Y5Sn4 [No. 64] by ML-DFT-r2SCAN => ρ(300 K) 64 uOhm cm
SbNaTe2 [No. 11], Sn atom occupying a Sb lattice site (Sn_Sb), in the growth that favours it most by ML-r²SCAN+rVV10 with HSE06 band edges (remark: further charges may be stable) => E_form (E_F at midgap) 0.09 eV
bilayer of CuC3NH4I by ML-r²SCAN+rVV10 (remark: this method failed a lab check) => work of separation 0.224 J m-2
amorphous Zr42Y27B21Ti10 oxide by ML-DFT-r2SCAN (remark: a learned potential made the glass) => static dielectric constant 18.5
junction between β-Ga2O3 and β-(Al0.75In0.25)2O3 on a (−201) β-Al0.5Ga1.5O3 substrate by an ML model of a dielectric-dependent hybrid + SOC (remark: this method failed a lab check) => electron barrier from β-Ga2O3 into β-Al1.5In0.5O3 0.96 eV
Y3LuS2Cl8 [No. 15] by ML-DFT-r2SCAN (remark: without LO-TO splitting) => highest optical phonon frequency at Γ 352 1/cm
amorphous As38Ga33W29 oxide by ML-r²SCAN+rVV10 (remark: a learned potential made the glass) => formation energy relative to the pure elements -1.91 eV atom⁻¹
As2TeO2 [P21/c] by ML-DFT-r2SCAN => optical dielectric constant calculated with r2SCAN 6.77
Al2B [No. 187], B vacancy migration, path: the easiest by ML-r²SCAN on a learned potential's paths => diffusion energy barrier 1.84 eV
Ga2Ti5N3 [No. 166] by ML-DFT-PBEsol => estimated E_gap 0.00 eV
Ni2CuZn9 [P-1] by ML-DFT-r2SCAN => estimated E_gap 0.00 eV
Pt5CuIn4 [No. 25] by ML-DFT-r2SCAN => unscreened plasma frequency 6.02 eV
amorphous Hf74Lu19Al7 oxide by ML-r²SCAN+rVV10 (remark: a learned potential made the glass) => Young's modulus 144 GPa
Np15CuS32 [No. 79] by ML-HSEsol => estimated E_gap 0.80 eV
Rh6GeGa2 [No. 141] by ML-DFT-r2SCAN => unscreened plasma frequency 3.21 eV
Ca11AlSb9 [Iba2], (110) surface by ML-r²SCAN+rVV10 => VBM depth below vacuum 3.90 eV